ML-r²SCAN+rVV10 shifted to the HSE06 gap gives HfRaS3 (Pm-3m) a 589 nm refractive index of 3.15. ML-r²SCAN shifted to the HSE06 gap gives SrCaAg8Se6 (Cmcm) a 589 nm refractive index of 3.17. ML-r²SCAN shifted to the HSE06 gap with spin–orbit coupling gives Sn2Zn4TeSe2SCl8 (P-1) a 589 nm refractive index of 2.36. ML-r²SCAN shifted to the HSE06 gap predicts that CaTh(AsO4)2 (C2) has a 589 nm refractive index of 1.85. ML-r²SCAN shifted to the HSE06 gap predicts that VCdAgO4 (C2) has a 589 nm refractive index of 2.16. ML-r²SCAN shifted to the HSE06 gap gives FeAsO4 (P21/c) a 589 nm refractive index of 1.95. ML-r²SCAN shifted to the HSE06 gap predicts that BiSbO3 (C2/c) has a 589 nm refractive index of 2.41. ML-r²SCAN shifted to the HSE06 gap predicts that Li2RaSn2Si4O14 (Ima2) has a 589 nm refractive index of 1.68. ML-r²SCAN+U shifted to the HSE06 gap predicts that Ni6FeLaP6O25 (P21) has a 589 nm refractive index of 1.88. ML-r²SCAN shifted to the HSE06 gap predicts that LiRb3Si4 (Pnma) has a 589 nm refractive index of 3.20. ML-r²SCAN+rVV10 shifted to the HSE06 gap gives YNaGe2O6 (C2/c) a 589 nm refractive index of 1.75. ML-r²SCAN+rVV10 shifted to the HSE06 gap gives KTl2OsS8 (P2/m) a 589 nm refractive index of 2.72. ML-r²SCAN+U+rVV10 shifted to the HSE06 gap predicts that CrLa2F8 (C2/m) has a 589 nm refractive index of 1.56. ML-r²SCAN+rVV10 shifted to the HSE06 gap gives Au2SiS3 (Pnnm) a 589 nm refractive index of 2.72. ML-r²SCAN shifted to the HSE06 gap predicts that Mg3Sr3Li7O3F13 (P4/nmm) has a 589 nm refractive index of 1.52. ML-r²SCAN shifted to the HSE06 gap gives CuGaAl2O5 (Pmmm) a 589 nm refractive index of 1.90.